Estimates, from a fitted model

For each compound: ML-estimated Vickers hardness [HV]; ML-estimated bulk modulus K [GPa]; ML-estimated volume per atom [Å³ per atom]
O4ScTa (P2/c, #13): 900, 191, 11.58
Nd4O9Sc2: 900, 152, 14.45
Co2Dy3Ge4: 555, 105, 18.52
N2RuSn: 1100, 198, 12.36
N2Rh: 2600, 306, 8.89
SrSmAgS2.4O0.6: 270, 65, 21.5
La6P: 130, 33.6, 33.8
Pt0.93Au0.07: 110, 280, 15.15
B4TbV: 2200, 210, 10.07
CeCoSi4 (Pbam, #55): 900, 123, 16.12
As2CaCu2: 260, 74, 17.78
AgMoP2Se6: 210, 31.5, 23.4
AsPdRh: 280, 173, 14.57
Sn3As4: 180, 48.1, 24.5
BaDyAgTe3: 150, 38.0, 31.7
Fe5La3O12: 900, 140, 12.91
Fe0.97Sb1.99V0.006Ti0.014O4 (P42/mbc, #135): 270, 48.3, 15.58
Ti1.005Fe0.01Se2 (P-3m1, #164): 140, 37.8, 21.7
BLaPt3: 534, 163, 16.39
Ta0.99Re0.01: 120, 199, 18.06
TeC (Fm-3m): 320, 44.8, 20.5
Cu2Sc5: 260, 70, 20.7
Mo0.8V0.2: 370, 243, 15.11
ZnGeNi: 470, 120, 14.09
S6SnTe2Tl2: 80, 22.8, 26.8
GaSc3: 300, 70, 21.5
B3FeGe3: 1300, 164, 11.44
Eu5Si3: 270, 38.9, 28.8
Ge8Nb11: 900, 180, 16.57
LaO2: 647, 146, 14.99
B4CrGd: 2200, 206, 10.10
Ag3Sb0.01As0.99S3: 100, 28.1, 21.1